Machine-learning estimates for materials that may not exist (not first-principles results).

ML-HSE06 gives Na4BeZnPt2S8 (Pc) an estimated band gap of 2.22 eV.
an ML model of a dielectric-dependent hybrid+SOC gives BiAlO3/Sr0.5Pb0.5Hf0.75Ti0.25O3 on SrTiO3(001) (remark: this method failed a lab check) a conduction-band edge of Sr<sub>0.5</sub>Pb<sub>0.5</sub>Hf<sub>0.75</sub>Ti<sub>0.25</sub>O<sub>3</sub> above that of BiAlO<sub>3</sub> of 1.05 eV.
ML-r²SCAN+rVV10 gives a TiN(001)/Ta<sub>2</sub>Si(112) stack (remark: this method failed a lab check) a work of separation of 2.49 J m⁻².
ML-DD-RSH-CAM predicts that a native Sn interstitial in erbium stannate pyrochlore (remark: further charges may be stable; 4f levels left out) has a transition level ε(0/1+) measured from the VBM of 5.35 eV.
ML-r²SCAN+rVV10 gives a PtTe contact to BiOBr monolayer an unrelaxed separation energy per unit area of 0.24 J m⁻².
ML-r²SCAN gives Ga<sub>2</sub>NbCs<sub>2</sub>B<sub>4</sub>Br<sub>7</sub>F<sub>16</sub> (C2) an estimated band gap of 1.52 eV.
ML-r²SCAN predicts that a dilute solid solution of silver in hafnium (Hf) (P6<sub>3</sub>/mmc) has an enthalpy of solution from the pure element of 0.45 eV.
ML-r²SCAN+rVV10 predicts that tetragonal MgF<sub>2</sub>(101) grown on orthorhombic MgGeN<sub>2</sub>(010) (remark: this method failed a lab check) has a work of separation of 1.83 J m⁻².
an ML model of a learned potential gives non-crystalline Si-Al-Sr-O (cation ratio Si:Al:Sr = 60:28:12) a mass density of 2.63 g/cm3.
ML-HSE06+SOC predicts that the interface of GaP<sub>0.375</sub>Sb<sub>0.625</sub> with Al<sub>0.375</sub>Ga<sub>0.625</sub>As<sub>0.625</sub>P<sub>0.375</sub> grown on GaAs(001) (remark: this method failed a lab check) has a valence-band edge of GaP<sub>0.375</sub>Sb<sub>0.625</sub> above that of Al<sub>0.375</sub>Ga<sub>0.625</sub>As<sub>0.625</sub>P<sub>0.375</sub> of 1.00 eV.
ML-r²SCAN gives Ti3Sn on amorphous HfO2 with 7 O/nm² between them (remark: a learned potential made the glass) an unrelaxed interfacial separation energy per unit area of 3.31 J m⁻².
ML-r²SCAN+rVV10 gives cesium hexabromopalladate(IV) (Cs<sub>2</sub>PdBr<sub>6</sub>) (Fm-3m) a hole eff. mass of 2.03 mₑ.
ML-HSE06 gives Au on the Sc site in strontium scandate (SrSc<sub>2</sub>O<sub>4</sub>) (Pnma) (remark: further charges may be stable) a transition level ε(1-/0) measured from the VBM of 2.23 eV.
an ML model of a dielectric-dependent hybrid+SOC predicts that PbZr0.25Hf0.75O3/Ba0.5Sr0.5ZrO3 on PbHf0.75Ti0.25O3(001) (remark: this method failed a lab check) has a conduction-band edge of Ba<sub>0.5</sub>Sr<sub>0.5</sub>ZrO<sub>3</sub> above that of PbZr<sub>0.25</sub>Hf<sub>0.75</sub>O<sub>3</sub> of 0.93 eV.
ML-r²SCAN gives non-crystalline Nb-Hf-Al-Ti-O (cation ratio Nb:Hf:Al:Ti = 47:25:25:3) (remark: a learned potential made the glass) a static dielectric constant of 17.4.
ML-r²SCAN gives BiSr<sub>2</sub>RbO<sub>5</sub> (Immm) a formation energy per atom of -2.12 eV/atom.